Machine-learning estimates, not calculations

P interstitial migration in orthorhombic Si2N2O (Cmc21, orthorhombic) (orthorhombic, q = +3) was studied in estimated HSE06, where its migration barrier equals 1.34 eV.
A vacancy of O next to interstitial Co in beta-Ga2O3 (C2/m) was studied in ML-estimated HSE06, where its pair binding energy (V_O²⁺ + Co_i²⁺ -> (V_O-Co_i)⁴⁺, positive means attraction) equals -1.26 eV.
Within surrogate HSE06, the complex formed by a substitutional Ag impurity at the Si site and a C vacancy (Ag_Si–V_C) in 4H-SiC (remark: shallow levels aren't counted) is found to have an E_CBM - E(1−/2−) of 0.49 eV.
N on O's site next to interstitial N in monoclinic HfO2 (P21/c) was studied in ML-estimated HSE06, where its pair binding energy (N_O⁴⁺ + N_i²⁺ -> (N_O-N_i)⁶⁺, positive means attraction) equals -0.49 eV.
Si on O's site next to interstitial H in α-Al2O3 (R-3c) was studied in ML-HSE06, where its pair binding energy (Si_O⁶⁺ + H_i¹⁺ -> (Si_O-H_i)⁷⁺, positive means attraction) equals -1.88 eV.
Ge migration by the interstitial mechanism in BN (F-43m) (zinc-blende, charge +1) was studied in ML-HSE06, where its migration barrier equals 2.3 eV.
Within surrogate r2SCAN, Fe interstitial migration in cubic Cu2O (Pn-3m, cubic) (cuprite, q = +3) is found to have a migration barrier of 0.54 eV.
Vacancy-assisted diffusion of substitutional Zr on Ga sites in GaN (q = -2) was studied in ML-estimated r2SCAN, where its migration barrier equals 2.34 eV.
Within estimated r2SCAN, vanadium interstitial migration in ZnO (q = 0) is found to have a migration barrier of 1.04 eV.
Re on Ga's site next to Te on As's site in zinc-blende GaAs (F-43m) was studied in ML-estimated HSE06 (remark: shallow levels aren't counted), where its E(1+/0) - E_VBM equals 0.92 eV.
Within surrogate HSE06, the complex formed by a substitutional Ca impurity at the Zn site and a substitutional N impurity at the O site (Ca_Zn–N_O) in monoclinic InGaZnO4 (P2/m, monoclinic) (ordered arrangement of the alloy atoms) is found to have a pair binding energy (Ca_Zn⁰ + N_O¹⁻ -> (Ca_Zn-N_O)¹⁻, positive means attraction) of -0.22 eV.
The complex formed by a substitutional Be impurity at the Ge site and Be at an interstitial site (Be_Ge–Be_i) in argutite (GeO2) was studied in estimated HSE06 (remark: shallow levels aren't counted), where its E(1+/0) - E_VBM equals 0.38 eV.